Approximate values: calculated results with some random noise added.

Evaluating the (-/0) level relative to the valence band maximum for the copper–silicon complex (Cu_i–Si_Hf) in monoclinic hafnium oxide (P21/c, No. 14) with approximate PBE0 gives about 4.5 eV.
In this work, the valence band offset (In0.5Al0.3125Ga0.1875P relative to AlAs0.8125P0.1875) for In0.5Al0.3125Ga0.1875P/AlAs0.8125P0.1875 on GaAs(001) at the approximate HSE06+SOC level is about -0.03 eV.
If approximate HSE06 hybrid DFT is used for the magnesium–magnesium complex (Mg_Al–Mg_Al) in corundum (alumina) (remark: the host may rearrange around Mg_Al–Mg_Al(+2)), the resulting binding energy (positive means attraction) for p-type limit, EF = Ev is -0.09 eV.
For the vacancy–titanium complex (v_Si–Ti_Hf) in hafnium silicate (HfSiO4) (I41/amd, No. 141) (remark: the host may rearrange around Ti_Hf–v_Si(+1); a lower state of Ti_Hf–v_Si(+1) may be missing; Ti_Hf–v_Si can rearrange into a lower defect), the approximate HSE06 hybrid DFT (-/+) level relative to the valence band maximum is about 2.15 eV.
Applied to Al on Zn's site next to Sn on Ga's site in InGaZnO4 (P2/m, an ordered alloy), approximate HSE06 hybrid DFT gives the binding energy (positive means attraction) for neutral defects as -0.77 eV.
For the hydrogen–vacancy complex (H_i–v_Hf) in o-hafnium oxide (Pca21, No. 29), we find the approximate HSE06 hybrid DFT metastable (2-/-) level relative to the valence band maximum to be 1.8 eV.
For reference, the approximate r²SCAN+rVV10 ideal work of separation (W_sep) for Sb(0001) on top of anti-CdI2-structured Ta2C(01−11) is 1.95 J m⁻².
With approximate HSE06 hybrid DFT, the highest saddle-point energy for solute jumps for vacancy-assisted diffusion of substitutional carbon on nitrogen sites in zinc-blende boron nitride (F-43m, No. 216, q = 0) is about 6.7 eV.
In this work, the segregation energy normalised per defect for a Σ3 (112) twin boundary in copper with sulfur replacing the host atom at one spacious site per 2 boundary unit cells at the approximate r²SCAN (Ansatz, on a learned potential's structure, mesh ang: 24) level is about -0.65 eV.
The approximate PBE0 value of the binding energy (positive means attraction) for (Ge_Si–v_O)⁻ formed from Ge_Si⁻ + v_O⁰ for the vacancy–germanium complex (v_O–Ge_Si) in quartz (silica) (P3221, No. 154) is about 1.51 eV.
As for the scandium–fluorine complex (Sc_Hf–F_O) in hafnium oxide (HfO2) (Pca21, No. 29), the binding energy (positive means attraction) for neutral defects with approximate HSE06 hybrid DFT comes out at about 4.93 eV.
For tantalum interstitial migration in zinc-blende ZnTe (F-43m, No. 216, q = +2, unpaired electrons: 3) (remark: The search reached its limit of time before it had tried every likely hop, so a lower path is likelier than usual; If the spin changes on the way, to 1 unpaired electrons, the barrier in r2SCAN could be as low as 1.74 eV), approximate HSE06 hybrid DFT gives the energy barrier for three-dimensional migration as 2.38 eV.
The approximate HSE06 hybrid DFT prediction for the binding energy (positive means attraction) for neutral defects of the germanium–fluorine complex (Ge_Ga–F_N) in wurtzite gallium nitride is about 1.08 eV.
